Estimates for ideal, clean interfaces

compound  theory  remark  work of separation (WoS) [J/m^2]
film of Mo3Ge(100) [Pm-3n] on YCo5(10-10) [P6/mmm]  ML-predicted r2SCAN+rVV10  -  4.61
film of CrSb(10-10) [P63/mmc] on CaMg2As2(10-11) [P-3m1]  ML-predicted r2SCAN+rVV10  this method failed a lab check: work of separation  0.52
P6/mmm NbAu2(10-10) on I41md NbAs(001)  ML-predicted r2SCAN+rVV10  -  4.68
film of PdCu3(100) [Pm-3m] on DyH2(111) [Fm-3m]  ML-predicted r2SCAN+rVV10  -  2.47
film of Ca(100) [Fm-3m] on Ni3P(110) [I-4]  ML-predicted r2SCAN+rVV10  -  2.3
film of Mo(110) [Im-3m] on SrF2(111) [Fm-3m]  ML-predicted r2SCAN+rVV10  this method failed a lab check: work of separation  0.58
F-43m ZnSe(110) on Fm-3m PbF2(110)  ML-predicted r2SCAN+rVV10  -  0.72
Pm-3m ScPt(110) on P6/mmm TiB2(10-12)  ML-predicted r2SCAN+rVV10  -  3.17
P-6m2 WN(0001) on P63/m Si3N4(0001)  ML-predicted r2SCAN+rVV10  this method failed a lab check: work of separation  4.06
P-4m2 InGaSb2(100) [zincblende (110)] on I-42d ZnGeAs2(110)  ML-predicted r2SCAN+rVV10  -  0.81
film of Zr3Al3C5(0001) [P63/mmc] on In(101) [I4/mmm]  ML-predicted r2SCAN+rVV10  -  1.82
I4/mmm ZrH2(101) on P-3m1 PtSe2(0001)  ML-predicted r2SCAN+rVV10  -  0.94